Values estimated by a neural network for known or invented materials.

formula  symmetry  system  functional  diffusion energy barrier [eV]
chalcopyrite AlGaP2  -  Al diffusion via vacancies, ion charge: 3, path: the easiest  ML-r2SCAN+rVV10 on a learned potential's paths  1.81
CoAg2CS4  I-42m  Ag diffusion via vacancies, ion charge: 1, path: the easiest  ML-r2SCAN on a learned potential's paths  0.32
ErRbS2  P63/mmc  S diffusion via vacancies, ion charge: -2, path: the easiest  ML-HSE06 on a learned potential's paths  1.36
NdBe2AgSe4  I-42m  interstitial Ag diffusion, ion charge: 1, path: the easiest  ML-r2SCAN on a learned potential's paths  0.02
Al3Sr5  P63/mcm  Sr diffusion via vacancies, path: the easiest  ML-r2SCAN on a learned potential's paths  0.40
Au3YSe6  Ia-3  Se diffusion via vacancies, ion charge: -2, path: the easiest  ML-r2SCAN on a learned potential's paths  0.88
Sb3N  Pm-3m  Sb diffusion via vacancies, ion charge: 1, path: the easiest  ML-r2SCAN on a learned potential's paths  0.63
CoRbCs2Cl6  Immm  interstitial Rb diffusion, ion charge: 1, path: the easiest  ML-r2SCAN+U+rVV10 on a learned potential's paths  0.33
MgZn4S5  I-4m2  S migration by the interstitial mechanism, path: the easiest  ML-HSE06 on a learned potential's paths  0.47
Te  P3121  Te migration by the vacancy mechanism, path: the easiest  ML-HSE06 on a learned potential's paths  0.30
TiHf2O5  Cmcm  O diffusion via vacancies, ion charge: -2, path: the easiest  ML-r2SCAN on a learned potential's paths  1.22
Ti3HfO8  P-4m2  interstitial O diffusion, ion charge: -2, path: the easiest  ML-r2SCAN+U on a learned potential's paths  0.78
Fe2HgO3  R-3m  interstitial Fe diffusion, ion charge: 2, path: the easiest  ML-r2SCAN on a learned potential's paths  1.08
IrFe4V  C2/m  vanadium diffusion via vacancies, path: the easiest  ML-r2SCAN on a learned potential's paths  1.48
NbYO4  C2/m  Y diffusion via vacancies, ion charge: 3, path: the easiest  ML-r2SCAN on a learned potential's paths  1.99
CaSiO4  P-1  Ca migration by the vacancy mechanism, charge: 2, path: the easiest  ML-r2SCAN on a learned potential's paths  1.68